Estimates, from a fitted model

For each compound: ML-estimated bandgap [eV]; ML-estimated modulus of rigidity [GPa]; ML-estimated point of fusion [K]; ML-estimated bulk modulus B [GPa]
Li$_2$SiTeO$_6$ 5.12, 66, 1303, 100
Co$_{5.3}$Fe$_{3.7}$S$_8$ 0.57, 46.6, 1309, 90
Hf$_2$BiTl$_2$S$_7$ 1.28, 22.0, 1259, 39
La2S2O (P4/nmm) 2.98, 35.7, 1993, 80
SiWO$_4$ 1.65, 94, 1660, 170
CsKSb$_2$Se$_8$ 1.73, 8.9, 738, 16
CaO$_6$SSr$_2$ 5.55, 52, 1910, 110
SnHgZn$_2$Te$_4$ 0.76, 16.5, 934, 35
SnRh$_2$C$_8$Cl$_2$O$_8$ 3.56, 7.6, 633, 12
Li$_2$SrGe$_{0.1}$Sn$_{0.9}$S$_4$ 3.15, 21.2, 1306, 39
GaSe$_{0.35}$Te$_{0.65}$ 1.61, 17.1, 1109, 34
AlInSe$_3$ 2.33, 17.1, 1190, 34
SnZr$_{0.6}$Ti$_{0.4}$Se$_3$ 0.79, 18.4, 1170, 32
AgPSe$_3$ 1.89, 9.3, 713, 21
Ag$_2$BaSe$_4$Zr (I222, orthorhombic) 1.57, 13.7, 1248, 35
SnH$_5$CI$_{1.25}$Br$_{1.75}$N$_2$ 1.99, 5.5, 512, 10